Machine-learning estimates, not calculations

According to ML-predicted r²SCAN+rVV10, α-MoGe₂ (001) deposited on cubic LaMg₂ (110) has a work of separation of 2.8 J/m². According to ML-predicted r²SCAN+rVV10, cubic Rb₂O (111) deposited on orthorhombic SiS₂ (100) has a work of separation of 0.23 J/m². At the ML-predicted r²SCAN+rVV10 level, Fm-3m Au(110) on Cmcm CaAg(111) shows a work of separation of 2.43 J/m². At the ML-predicted r²SCAN+rVV10 level, Pm-3m ZrRu(110) on Fm-3m ScAs(100) shows a work of separation of 2.41 J/m². According to ML-predicted r²SCAN+rVV10, Cmcm NbB(001) on Pm-3m MgPd(110) has a work of separation of 3.12 J/m². At the ML-predicted r²SCAN+rVV10 level, tetragonal Fe₂B (001) deposited on tetragonal Nb₅Se₄ (100) shows a work of separation of 2.1 J/m². According to ML-predicted r²SCAN+rVV10, Pm-3m FeNi3(100) on Pm-3m Fe4N(100) has a work of separation of 5.83 J/m². At the ML-predicted r²SCAN+rVV10 level, cubic TiW (110) [bcc (110)] deposited on cubic GaP (110) (remark: this method failed a lab check: work of separation) shows a work of separation of 2.84 J/m². According to ML-predicted r²SCAN+rVV10, rhombohedral Ba₃Nb₂O₈ (0001) deposited on cubic PbSe (100) has a work of separation of 0.42 J/m². According to ML-predicted r²SCAN+rVV10, rhombohedral ZnGeO₃ (0001) deposited on orthorhombic Si₂N₂O (010) has a work of separation of 2.25 J/m². At the ML-predicted r²SCAN+rVV10 level, orthorhombic PbBr₂ (001) deposited on rhombohedral RbLuSe₂ (11-20) shows a work of separation of 0.7 J/m². At the ML-predicted r²SCAN+rVV10 level, monoclinic InTaO₄ (110) deposited on tetragonal ZrO₂ (100) shows a work of separation of 2.79 J/m². According to ML-predicted r²SCAN+rVV10, cubic AlAs (111)A deposited on trigonal CaMg₂Bi₂ (0001) has a work of separation of 1.06 J/m². At the ML-predicted r²SCAN+rVV10 level, orthorhombic Ni₂Ge (100) deposited on α2-Ti₃Al (10-10) shows a work of separation of 3.8 J/m². At the ML-predicted r²SCAN+rVV10 level, fcc Pd (100) deposited on trigonal Pr₂O₃ (0001) (remark: this method failed a lab check: work of separation) shows a work of separation of 1.73 J/m². At the ML-predicted r²SCAN+rVV10 level, orthorhombic PtGe (101) deposited on hexagonal NdGa₂ (10-11) shows a work of separation of 2.47 J/m². At the ML-predicted r²SCAN+rVV10 level, Pm-3m Ba3SnO(111) on Fm-3m Cs2TeBr6(111) (remark: this method failed a lab check: work of separation) shows a work of separation of 1.54 J/m². According to ML-predicted r²SCAN+rVV10, cubic RbBr (110) deposited on rhombohedral NaLuS₂ (0001) has a work of separation of 0.65 J/m². According to ML-predicted r²SCAN+rVV10, Fm-3m Ca(100) on P4/nmm SrHBr(001) (remark: this method failed a lab check: work of separation) has a work of separation of 0.25 J/m². At the ML-predicted r²SCAN+rVV10 level, cubic CoSi₂ (110) deposited on hexagonal BaAgP (10-10) (remark: this method failed a lab check: work of separation) shows a work of separation of 1.33 J/m². According to ML-predicted r²SCAN+rVV10, tetragonal CrO₂ (100) deposited on tetragonal MgAs₄ (101) (remark: this method failed a lab check: work of separation) has a work of separation of 1.04 J/m². According to ML-predicted r²SCAN+rVV10, hexagonal Tb (0001) deposited on SiC (100) [F-43m] (remark: this method failed a lab check: work of separation) has a work of separation of 5.08 J/m². At the ML-predicted r²SCAN+rVV10 level, hexagonal Be (10-10) deposited on orthorhombic Zr₂Se (110) shows a work of separation of 3.29 J/m². According to ML-predicted r²SCAN+rVV10, cubic InP (110) deposited on pyrochlore Lu₂Sn₂O₇ (110) has a work of separation of 0.87 J/m².